Surrogate-model predictions

CaO(100) on top of CaSO4(010) by surrogate r²SCAN+rVV10 → ideal work of separation (W_sep) 0.49 J/m²
Ru(0001) on top of CuAl(10-1) by surrogate r²SCAN+rVV10 → ideal work of separation (W_sep) 4.11 J/m²
P6/mmm YGa2(0001) on Fm-3m Au(111) by surrogate r²SCAN+rVV10 → ideal work of separation (W_sep) 2.9 J/m²
Y2C3(100) on top of Rh(100) by surrogate r²SCAN+rVV10 → ideal work of separation (W_sep) 3.36 J/m²
CoB(110) on top of tetragonal PbTiO3(100) by surrogate r²SCAN+rVV10 (remark: this method failed a lab check: work of separation) → ideal work of separation (W_sep) 1.9 J/m²
Ni3P(110) on top of BaF2(111) by surrogate r²SCAN+rVV10 (remark: this method failed a lab check: work of separation) → ideal work of separation (W_sep) 0.49 J/m²
CoAl(110) on top of scheelite-type CaWO4(112) by surrogate r²SCAN+rVV10 (remark: this method failed a lab check: a work of adhesion's change between two substrates) → separation work 0.78 J/m²
Ni3Si(100) on top of NiGe(001) by surrogate r²SCAN+rVV10 → ideal work of separation (W_sep) 3.9 J/m²
R-3m Bi2Se3(0001) on R-3m RbHoO2(0001) by surrogate r²SCAN+rVV10 → ideal work of separation (W_sep) 0.34 J/m²
Pm-3m NdB6(111) on Fm-3m ThSe(100) by surrogate r²SCAN+rVV10 → ideal work of separation (W_sep) 1.45 J/m²
Co2Si(100) on top of PtTe2(0001) by surrogate r²SCAN+rVV10 → ideal work of separation (W_sep) 2.23 J/m²
RuAs2(010) on top of SrTiO3(100) by surrogate r²SCAN+rVV10 → ideal work of separation (W_sep) 0.55 J/m²
I4/mmm In(110) on Pnma Ca2Si(001) by surrogate r²SCAN+rVV10 (remark: this method failed a lab check: work of separation) → ideal work of separation (W_sep) 1.26 J/m²
ZrTe2(0001) on top of In2Ge2O7(111) by surrogate r²SCAN+rVV10 (remark: this method failed a lab check: work of separation) → ideal work of separation (W_sep) 0.35 J/m²
Sn(110) on top of BaAgSb(10-12) by surrogate r²SCAN+rVV10 (remark: this method failed a lab check: work of separation) → ideal work of separation (W_sep) 1 J/m²
CaF2(111) on top of Al6Ge5(11-20) by surrogate r²SCAN+rVV10 → ideal work of separation (W_sep) 0.64 J/m²